Surrogate-model predictions

ML-predicted r²SCAN+rVV10 run on hexagonal Nb3S4(10-10) on top of tetragonal Y2BiO2(101) finished: work of separation (WoS) = 1.35 J/m^2
ML-predicted r²SCAN+rVV10 run on fcc Ac(111) on top of cubic BAs(111)A (remark: this method failed a lab check: work of separation) finished: work of separation (WoS) = 2.26 J/m^2
ML-predicted r²SCAN+rVV10 run on hexagonal NbB2(11-20) on top of marcasite-type NiSb2(010) finished: work of separation (WoS) = 1.65 J/m^2
ML-predicted r²SCAN+rVV10 run on tetragonal TiGa3(101) on top of hexagonal Tc(10-10) finished: work of separation (WoS) = 3.94 J/m^2
ML-predicted r²SCAN+rVV10 run on cubic PbS(111) on top of orthorhombic Ag3PS4(010) finished: work of separation (WoS) = 0.29 J/m^2
ML-predicted r²SCAN+rVV10 run on orthorhombic NiGe(011) on top of rhombohedral MgCN2(01-12) (remark: this method failed a lab check: work of separation) finished: work of separation (WoS) = 0.53 J/m^2
ML-predicted r²SCAN+rVV10 run on β-W(110) on top of L21 Co2FeAl(110) finished: work of separation (WoS) = 4.65 J/m^2
ML-predicted r²SCAN+rVV10 run on Fm-3m VH2(111) on P63/mmc Tc(10-11) finished: work of separation (WoS) = 4.34 J/m^2
ML-predicted r²SCAN+rVV10 run on P63/mmc TaS2(0001) on Pm-3m BaNbO3(100) finished: work of separation (WoS) = 1.85 J/m^2
ML-predicted r²SCAN+rVV10 run on P-3m1 ZrS2(0001) on R-3m YOF(0001) finished: work of separation (WoS) = 0.38 J/m^2
ML-predicted r²SCAN+rVV10 run on rhombohedral Ti8C5(01-12) on top of cubic NiMnSb(100) finished: work of separation (WoS) = 3.52 J/m^2
ML-predicted r²SCAN+rVV10 run on β-Ta2N(10-10) on top of rhombohedral Bi4Se3(0001) finished: work of separation (WoS) = 2.25 J/m^2
ML-predicted r²SCAN+rVV10 run on Pm-3m FeRh(110) on Pnma Sr2Si(001) (remark: this method failed a lab check: work of separation) finished: work of separation (WoS) = 1.97 J/m^2
ML-predicted r²SCAN+rVV10 run on orthorhombic Ni3B(010) on top of hexagonal K3Sb(0001) (remark: this method failed a lab check: work of separation) finished: work of separation (WoS) = 1.16 J/m^2
ML-predicted r²SCAN+rVV10 run on orthorhombic K2PtS2(001) on top of orthorhombic Ta3N5(001) finished: work of separation (WoS) = 0.77 J/m^2
ML-predicted r²SCAN+rVV10 run on Nb(110) on ZnTiO3(0001) (remark: this method failed a lab check: a work of adhesion's change between two substrates) finished: interfacial cleavage energy = 1.67 J/m^2
ML-predicted r²SCAN+rVV10 run on hexagonal Ru(0001) on top of tetragonal PdHg(110) finished: work of separation (WoS) = 2.99 J/m^2
ML-predicted r²SCAN+rVV10 run on cubic HoTl(111) on top of cubic Ir(110) finished: work of separation (WoS) = 4.46 J/m^2
ML-predicted r²SCAN+rVV10 run on fcc Ag(100) on top of rhombohedral RbTmS2(10-14) (remark: this method failed a lab check: work of separation) finished: work of separation (WoS) = 0.91 J/m^2
ML-predicted r²SCAN+rVV10 run on tetragonal Y2Ge2O7(001) on top of cubic RuGe(100) finished: work of separation (WoS) = 1.11 J/m^2
ML-predicted r²SCAN+rVV10 run on β-Ta2N(10-10) on top of cubic LaPt2(111) finished: work of separation (WoS) = 3.54 J/m^2
ML-predicted r²SCAN+rVV10 run on zircon-type TbVO4(100) on top of monazite NdPO4(001) finished: work of separation (WoS) = 1.32 J/m^2
ML-predicted r²SCAN+rVV10 run on P-3m1 Sb2Te(0001) on Im-3m K(110) finished: work of separation (WoS) = 0.79 J/m^2
ML-predicted r²SCAN+rVV10 run on β′-TaRu(110) on top of rock-salt TbAs(100) finished: work of separation (WoS) = 2.56 J/m^2
ML-predicted r²SCAN+rVV10 run on Os(0001) on Si-terminated W5Si3(110) (remark: this method has passed no lab check, and failed one on pairs that react) finished: interfacial cleavage energy = 4.17 J/m^2
ML-predicted r²SCAN+rVV10 run on hexagonal Li3P(0001) on top of trigonal Te(10-10) finished: work of separation (WoS) = 0.59 J/m^2
ML-predicted r²SCAN+rVV10 run on hexagonal SrPd5(10-10) on top of tetragonal ZnSnAs2(110) (remark: this method failed a lab check: work of separation) finished: work of separation (WoS) = 2.68 J/m^2
ML-predicted r²SCAN+rVV10 run on hexagonal WN(0001) on top of chalcopyrite CuInTe2(110) (remark: this method failed a lab check: work of separation) finished: work of separation (WoS) = 2.26 J/m^2
ML-predicted r²SCAN+rVV10 run on orthorhombic V3B4(001) on top of trigonal MgI2(0001) (remark: this method failed a lab check: work of separation) finished: work of separation (WoS) = 0.55 J/m^2
ML-predicted r²SCAN+rVV10 run on cubic LaCd(100) on top of cubic LaRh2(111) finished: work of separation (WoS) = 2.78 J/m^2
ML-predicted r²SCAN+rVV10 run on fcc Co(111) on top of hexagonal Pd2Si(10-10) finished: work of separation (WoS) = 3.56 J/m^2
ML-predicted r²SCAN+rVV10 run on tetragonal Co2B(110) on top of monoclinic LaNbO4(010) (remark: this method failed a lab check: work of separation) finished: work of separation (WoS) = 1.5 J/m^2